Surrogate-model predictions

When a cubic ScPd<sub>3</sub>(111)/bcc Li(111) stack is calculated with ML-r2SCAN+rVV10, the work of separation is 2.21 J m⁻².
When a fcc Al(111)/orthorhombic V<sub>6</sub>Si<sub>5</sub>(110) stack is calculated with ML-r2SCAN+rVV10, the work of separation is 2.93 J m⁻².
When a tetragonal NbTe<sub>4</sub>(100)/tetragonal Y<sub>2</sub>Ge<sub>2</sub>O<sub>7</sub>(001) stack is calculated with ML-r2SCAN+rVV10 (remark: this method failed a lab check: work of separation), the work of separation is 0.48 J m⁻².
We ran ML-r2SCAN+rVV10 on a tetragonal Ir<sub>3</sub>Si(110)/orthorhombic BiF<sub>3</sub>(101) stack (remark: this method failed a lab check: work of separation) and found that its work of separation is 1.16 J m⁻².
When a hexagonal WN(10-12)/orthorhombic CaAg(001) stack is calculated with ML-r2SCAN+rVV10, the work of separation is 2.42 J m⁻².
When a hexagonal C(0001)/trigonal CaZn<sub>2</sub>As<sub>2</sub>(0001) stack is calculated with ML-r2SCAN+rVV10 (remark: this method failed a lab check: work of separation), the work of separation is 0.35 J m⁻².
We ran ML-r2SCAN+rVV10 on a cubic NdSe(100)/orthorhombic FeAl<sub>6</sub>(100) stack and found that its work of separation is 1.42 J m⁻².
When Im-3m W(100) on P42/mnm IrO2(100) is calculated with ML-r2SCAN+rVV10, the work of separation is 5.4 J m⁻².
When an antifluorite Ir<sub>2</sub>P(110)/chalcopyrite MgGeP<sub>2</sub>(110) stack is calculated with ML-r2SCAN+rVV10 (remark: this method failed a lab check: work of separation), the work of separation is 2.68 J m⁻².
When a cubic CrN(100)/rhombohedral CuRhO<sub>2</sub>(01-12) stack is calculated with ML-r2SCAN+rVV10, the work of separation is 2.76 J m⁻².
When a rhombohedral PtTe(0001)/cubic TbHg(111) stack is calculated with ML-r2SCAN+rVV10, the work of separation is 2.12 J m⁻².
When P63/mmc Sm(0001) on Cmc21 Mg2PN3(100) is calculated with ML-r2SCAN+rVV10 (remark: this method failed a lab check: work of separation), the work of separation is 1.52 J m⁻².